Estimates for ideal, clean interfaces

estimated r2SCAN+rVV10 gives Ca2SnO4 (010) grown on CuScO2 (10-10) a work of separation of 1.5 J/m^2.

estimated r2SCAN+rVV10 predicts that Hf2N2S (0001) grown on V2O5 (001) has a work of separation of 0.8 J/m^2.

estimated r2SCAN+rVV10 gives Ta6S (10-1) grown on YIr2 (110) a work of separation of 4.71 J/m^2.

estimated r2SCAN+rVV10 predicts that Fm-3m Ag(100) on Im-3m K(100) has a work of separation of 0.84 J/m^2.

estimated r2SCAN+rVV10 predicts that LiTl (110) grown on CuAlTe2 (110) (remark: this method failed a lab check: work of separation) has a work of separation of 0.75 J/m^2.

estimated r2SCAN+rVV10 gives Cu2ZnGeTe4 (001) grown on BaZrO3 (100) a work of separation of 1.1 J/m^2.

estimated r2SCAN+rVV10 predicts that CoAl (110) grown on LiBr (100) (remark: this method failed a lab check: work of separation) has a work of separation of 0.33 J/m^2.

estimated r2SCAN+rVV10 predicts that Ti2O3 (11-20) grown on hexagonal Co (0001) has a work of separation of 2.6 J/m^2.

estimated r2SCAN+rVV10 gives Ba2SnO4 (001) grown on CuSbS2 (001) a work of separation of 0.5 J/m^2.

estimated r2SCAN+rVV10 gives P63/mmc Os(0001) on Pnma SnSe(100) (remark: this method failed a lab check: work of separation) a work of separation of 1.64 J/m^2.

estimated r2SCAN+rVV10 gives Ba (110)/Sr-terminated SrZrO3 (101) (remark: this method failed a lab check: a work of adhesion's change between two substrates) a work of separation of 0.8 J/m^2.

estimated r2SCAN+rVV10 gives HoS (100) grown on Ti5Te4 (110) a work of separation of 0.82 J/m^2.

estimated r2SCAN+rVV10 predicts that RuTe2 (100) grown on CdZnTe2 (001) [zincblende (100)] has a work of separation of 0.72 J/m^2.

estimated r2SCAN+rVV10 predicts that Pna21 MgGeN2(100) on R-3m Cs2O(10-14) has a work of separation of 0.94 J/m^2.

estimated r2SCAN+rVV10 gives P6/mmm YB2(10-11) on Cmcm NiB(111) a work of separation of 3.09 J/m^2.

estimated r2SCAN+rVV10 predicts that Mo3Si (100) grown on CuSe2 (001) has a work of separation of 3.2 J/m^2.